| Formula | Symmetry | Functional | α_dir(589 nm) [per μm] |
|---|---|---|---|
| barium thorium oxide BaTh2O5 | P21/c | ML-r2SCAN+rVV10 shifted to the HSE06 gap | 0.0 |
| Y2LiNpN4 | I4/mmm | ML-r2SCAN shifted to the HSE06 gap | 5.6 |
| Mg6Al2Ga3Fe4F35 | P-1 | ML-r2SCAN shifted to the HSE06 gap | 0.0 |
| C12H15Cl7Zn2 | P21/m | ML-r2SCAN+rVV10 shifted to the HSE06 gap | 0.0 |
| RbTl2InCl6 | R3 | ML-r2SCAN shifted to the HSE06 gap+SOC | 0.0 |
| barium aluminum selenide BaAl2Se4 | Pnma | ML-r2SCAN+rVV10 shifted to the HSE06 gap | 0.0 |
| Li2AlCuF8 | I-4m2 | ML-r2SCAN shifted to the HSE06 gap | 0.0 |
| lanthanum iron nitride LaFeN2 | P3121 | ML-r2SCAN shifted to the HSE06 gap | 0.0 |
| Sr2SbF | Cmcm | ML-r2SCAN shifted to the HSE06 gap | 5.9 |
| Na3BO3 | R-3c | ML-r2SCAN shifted to the HSE06 gap | 0.0 |
| C10H9Br4Ge3Pt | P21/m | ML-r2SCAN+rVV10 shifted to the HSE06 gap | 2.0 |
| bismuth tin sulfide Bi4SnS7 | Pc | ML-r2SCAN+rVV10 shifted to the HSE06 gap | 7.2 |
| K2RbNa2Y2TlCl12 | R3 | ML-r2SCAN+rVV10 shifted to the HSE06 gap | 0.0 |
| PdOBr2 | P-1 | ML-r2SCAN+rVV10 shifted to the HSE06 gap | 17.7 |
| silver ruthenium fluoride Ag3RuF6 | P21/c | ML-r2SCAN shifted to the HSE06 gap | 0.1 |
| potassium lanthanum niobium oxide KLaNb4O12 | I4/mmm | ML-r2SCAN shifted to the HSE06 gap | 0.0 |
| lithium silver iodide LiAgI2 | P3m1 | ML-r2SCAN shifted to the HSE06 gap+SOC | 0.0 |
| SnP7 | P21/c | ML-r2SCAN shifted to the HSE06 gap | 15.7 |
| Th2AsSN | I-4m2 | ML-r2SCAN shifted to the HSE06 gap | 6.2 |
| Tl3Y2Br9 | R-3c | ML-r2SCAN+rVV10 shifted to the HSE06 gap | 0.0 |
| RbBaPaSe4 | I4mm | ML-r2SCAN+rVV10 shifted to the HSE06 gap | 0.2 |
| cesium strontium chromium chloride CsSrCrCl6 | P312 | ML-r2SCAN+U+rVV10 shifted to the HSE06 gap | 0.0 |
| InAl2BS6 | P31 | ML-r2SCAN shifted to the HSE06 gap | 0.0 |
| Sr2Nd4TcPt2O12 | R-3m | ML-r2SCAN shifted to the HSE06 gap | 0.1 |
| K2RuCl2F4 | C2/m | ML-r2SCAN shifted to the HSE06 gap | 0.0 |
| rubidium thallium yttrium chloride RbTl2YCl6 | R3 | ML-r2SCAN+rVV10 shifted to the HSE06 gap | 0.0 |
| mercury molybdenum selenide HgMoSe2 | P-6m2 | ML-r2SCAN+rVV10 shifted to the HSE06 gap | 29.0 |
| calcium protactinium tin phosphide Ca3Pa2SnP6 | C2/m | ML-r2SCAN shifted to the HSE06 gap | 34.5 |
| Tl2TiBr2Cl4 | C2/m | ML-r2SCAN+rVV10 shifted to the HSE06 gap | 0.0 |
| HgGeSiO5 | C2/c | ML-r2SCAN shifted to the HSE06 gap | 0.0 |
| neodymium yttrium scandium oxide NdYSc2O6 | Pm | ML-r2SCAN shifted to the HSE06 gap | 0.0 |
| LuIn(BO3)2 | R-3 | ML-r2SCAN shifted to the HSE06 gap | 0.0 |